Estimated by a model fitted to DFT

Calculations on Cu(100) (Fm-3m) on an AuSn(10-11) (P6_3/mmc) substrate with ML-predicted r2SCAN+rVV10 yield a work of separation of 2.32 J/m².
With ML-predicted r2SCAN+rVV10, we obtain for I4/mmm NbPd3(101) on Pm-3m YZn(111) a work of separation of 3.69 J/m².
With ML-predicted r2SCAN+rVV10, we obtain for Cd(0001)/WC-terminated W2C(110) (remark: this method has passed no lab check, and failed one on pairs that react) a work of separation of 2.05 J/m².
Calculations on NbPd3(001) (I4/mmm) on a PdCoO2(01-15) (R-3m) substrate with ML-predicted r2SCAN+rVV10 yield a work of separation of 3.99 J/m².
With ML-predicted r2SCAN+rVV10, we obtain for Fd-3m Bi2Ir2O7(100) on P-3m1 Sb2Te(0001) a work of separation of 0.52 J/m².
With ML-predicted r2SCAN+rVV10, we obtain for C2/m CuAl(001) on Pm-3m Ti3AlC(100) a work of separation of 3.13 J/m².
With ML-predicted r2SCAN+rVV10, we obtain for TiB(101) (Pnma) on a TaRu(101) (P4/mmm) substrate a work of separation of 4.81 J/m².
With ML-predicted r2SCAN+rVV10, we obtain for P6/mmm VB2(10-12) on Cmce Ga(111) a work of separation of 2.97 J/m².
With ML-predicted r2SCAN+rVV10, we obtain for Ti3AlC(111) (Pm-3m) on a 6H SiC(0001)B substrate (remark: this method failed a lab check: work of separation) a work of separation of 5.8 J/m².
With ML-predicted r2SCAN+rVV10, we obtain for P63/mmc Zr2InN(0001) on I4/mmm Sr2TiO4(110) (remark: this method failed a lab check: work of separation) a work of separation of 1.82 J/m².
With ML-predicted r2SCAN+rVV10, we obtain for BiOBr(001) (P4/nmm) on a MgIn2S4(100) (Fd-3m) substrate a work of separation of 0.18 J/m².
With ML-predicted r2SCAN+rVV10, we obtain for NiSb(0001) (P6_3/mmc) on a Ga2AsP(100) (P-4m2) [zincblende (110)] substrate (remark: this method failed a lab check: work of separation) a work of separation of 2.02 J/m².